Machine-learning estimates, not calculations

rhombohedral KYS₂ (0001)/cubic InP (111)B / ML-r2SCAN+rVV10 / W_sep 0.6 J/m^2
C2 Ni5Ge3(110) on Pmn21 Cu2CdSiSe4(110) / ML-r2SCAN+rVV10 (remark: this method failed a lab check: work of separation) / W_sep 1.2 J/m^2
P63/mmc La(0001) on P-3m1 Nd2O3(0001) / ML-r2SCAN+rVV10 (remark: this method failed a lab check: work of separation) / W_sep 1.5 J/m^2
orthorhombic YSi (001)/orthorhombic LaRh (010) / ML-r2SCAN+rVV10 / W_sep 1.8 J/m^2